Estimates for ideal, clean interfaces

crystal	functional	remark	ideal work of separation [J/m2]
SiO2(101) (P41212) with a rhombohedral Fe2O3(0001) overlayer	estimated r²SCAN+rVV10	-	2.2
R-3m Al4C3(0001) on Fm-3m YN(100)	estimated r²SCAN+rVV10	-	1
tetragonal ScVO4(100) with an orthorhombic CuSe2(001) overlayer	estimated r²SCAN+rVV10	this method failed a lab check: work of separation	0.6
cubic Cu3Au(100) with an oP10-CrB4(101) overlayer	estimated r²SCAN+rVV10	-	3.8
C54 RuAl2(101) with an orthorhombic Cu3Ge(001) overlayer	estimated r²SCAN+rVV10	this method failed a lab check: work of separation	3
orthorhombic TlAgTe(100) with a tetragonal ZrAl3(001) overlayer	estimated r²SCAN+rVV10	this method failed a lab check: work of separation	1.2
chalcopyrite-type ZnSnSb2(100) with a cubic ZnTe(110) overlayer	estimated r²SCAN+rVV10	-	0.4
hexagonal LaSeF(10-12) with a tetragonal FePt(100) overlayer	estimated r²SCAN+rVV10	this method failed a lab check: work of separation	1.8
orthorhombic HfSi(001) with a CuAu-type NbIr(110) overlayer	estimated r²SCAN+rVV10	-	4
hexagonal WC(11-20) with a cubic YPd3(111) overlayer	estimated r²SCAN+rVV10	-	4
Y(0001) in contact with CaTiO3(001) (orthorhombic perovskite type)	estimated r²SCAN+rVV10	this method failed a lab check: a work of adhesion's change between two substrates	2.2
orthorhombic PdF4(110) with an α-Li2O(111) overlayer	estimated r²SCAN+rVV10	-	1.4
tetragonal Co2B(110) with a hexagonal Tb(0001) overlayer	estimated r²SCAN+rVV10	-	4.4
Pnma SrRuO3(010) on P-4m2 Si3Ge(210) [diamond structure (310)]	estimated r²SCAN+rVV10	this method failed a lab check: work of separation	2.6
cubic CuI(100) with a hexagonal Mg(0001) overlayer	estimated r²SCAN+rVV10	this method failed a lab check: work of separation	0.5
monoclinic TiS3(001) with a tetragonal Mo3B2(201) overlayer	estimated r²SCAN+rVV10	this method failed a lab check: work of separation	1.9